ML-DD-RSH-CAM predicts that a substitutional W impurity at the Nb site (WNb) in lithium niobium oxide LiNb3O8 (C2/c) (remark: further charges may be stable) has a (0/-) CTL above the VBM of 4.8 eV.
ML-r2SCAN+rVV10 predicts that Pb (111) in contact with Si3N4 (0001) (β-silicon nitride type) (remark: this method failed a lab check) has an interfacial work of separation of 0.7 J m⁻².
ML-r2SCAN+rVV10 with HSE06 band edges gives the SnTe (100)/TbN (100) interface (remark: 4f levels left out) a ΔEv (SnTe relative to TbN) of 0.9 eV.
ML-r2SCAN+rVV10 with HSE06 band edges gives Sc (0001) in contact with scheelite-type SrMoO4 (112) an n-SBH of 0.6 eV.
ML-r²SCAN predicts that an intermetallic Sr2Cu3Ga4Al(001) slab (P-4m2) has an electron work function of 2.5 eV.
ML-r²SCAN predicts that SmHfZr4GeNbO16 (P1) (at 300 K) has a lattice thermal conductivity κl in the absence of isotopic disorder of 2.0 W/m·K.
ML-r²SCAN predicts that intermetallic La9Zn12Ni4Rh4 (P4mm) has a bulk modulus of 73 GPa.
ML-r2SCAN+rVV10 gives Ag2InNbTe2S2 (Pmmn) a κL (avg., isotopically pure, 300 K, r2SCAN-BTE) of 0.9 W/m·K.